Approximate values: calculated results with some random noise added.

With exchange and correlation described by approximate r2SCAN+rVV10 with HSE06 band edges, the E_v(ZrNCl) - E_v(BiOCl) for BiOCl on ZrNCl (remark: this method failed a lab check: barrier for holes) is 0.57 eV.
Turning to the (La_Zr–C_O) defect complex in HfZrO4 (Pc, atomically ordered alloy) (remark: the host may rearrange around C_O–La_Zr(+5); C_O–La_Zr(+5) may not be converged), the approximate HSE06 hybrid DFT metastable charge-state transition level (4+/5+) under the CBM amounts to 2.3 eV.
Approximate r2SCAN+rVV10 with HSE06 band edges E_c(MgAl2S4) - E_c(WS2) for MgAl2S4 on WS2: 0.43 eV.
The approximate r2SCAN+rVV10 with HSE06 band edges functional places the E_c(Mo0.5W0.5Te2) - E_c(MoSTe) for Mo0.5W0.5Te2 on MoSTe at about -0.38 eV.
[approximate HSE06 (Ansatz, on a learned potential's structure, coarse mesh)] The mean segregation energy ΔE_seg per point defect for a (10-12) GB in Ru with S inserted in interstice 2 is about -1.8 eV.
